* Mg4GaPd7Au8 [P31m]: ML-r²SCAN ωp 5.48 eV
* SrCa3Rh [Pm]: ML-r²SCAN ωp 2.42 eV
* Zr3Fe4Cu2 [R3m, rhombohedral]: ML-r²SCAN ωp 2.56 eV
* K2SmNbGe2B16 [Pmm2]: ML-r²SCAN ωp 2.92 eV
* O2Ni3PdGe4 [P-4m2, tetragonal]: ML-r²SCAN ωp 4.14 eV
* Ca3IrPt6Sb2 [R-3m]: ML-r²SCAN ωp 3.29 eV
* Y5Fe2Bi [Immm]: ML-r²SCAN ωp 1.88 eV
* V4AgAuS12 [R-3m, rhombohedral]: ML-r2SCAN+rVV10 ωp 1.07 eV
* Cu2Au6Al [C2/m]: ML-r²SCAN ωp 7.06 eV
* Nb3CuB8 [P6/mmm, hexagonal]: ML-r²SCAN unscreened plasma frequency ωp from the r²SCAN functional 4.46 eV
* Cu3Te2S2 [C2/m, monoclinic]: ML-r²SCAN ωp 3.21 eV
* Rh3Bi2Sb [Cmcm, orthorhombic]: ML-r²SCAN ωp 4.70 eV
* Sc3TiPd4 [I4/mmm, tetragonal]: ML-r²SCAN ωp 4.88 eV
* CaNiAg3SnBi4 [P-1, triclinic]: ML-r2SCAN+rVV10 ωp 3.72 eV
* Ni4Ta3Ir [C2/m, monoclinic]: ML-r²SCAN ωp 3.39 eV
* Sc2ZrRh5Be2 [P4/mbm, tetragonal]: ML-r²SCAN ωp 3.74 eV
* CaGaTa2N4 [Cmcm, orthorhombic]: ML-r²SCAN ωp 2.87 eV
* Ba3In19Sn6Pt4 [C2/c, monoclinic]: ML-r²SCAN ωp 2.76 eV
* Ti3Ni20P6 [Fm-3m, cubic]: ML-r2SCAN, from the Fermi surface mean free-carrier plasma frequency ωpl 1.93 eV
* Sr3Ir4Si4 [Immm, orthorhombic]: ML-r²SCAN ωp 3.24 eV
* Ba2Rh4BiSb3 [P-4m2, tetragonal]: ML-r2SCAN+rVV10 ωp 3.55 eV
* W3CrB2 [Fmm2, orthorhombic]: ML-r²SCAN ωp 3.93 eV
* Zr4MoAl3 [P4/mmm]: ML-r²SCAN ωp 3.09 eV
* PdV4Ir [F-43m, cubic]: ML-r²SCAN ωp 3.21 eV
* W4IrAl2 [I4/mmm, tetragonal]: ML-r²SCAN ωp 4.22 eV
* Ta2Cr3Mn [R-3m, rhombohedral]: ML-r²SCAN ωp 3.50 eV
* Ga3Pd [Pm-3m, cubic]: ML-r²SCAN ωp 8.63 eV
* ScRu2GeC [Cmcm]: ML-r²SCAN ωp 3.48 eV
* Y11Mg3VCoN7 [Pmm2, orthorhombic]: ML-r²SCAN ωp 1.85 eV
* Te3Ir2RhS3 [P2, monoclinic]: ML-r²SCAN ωp 2.24 eV
* Ca2Ag2Pt3 [R-3m]: ML-r²SCAN ωp 3.80 eV
* CaPdAuSi [P4/nmm, tetragonal]: ML-r²SCAN ωp 4.93 eV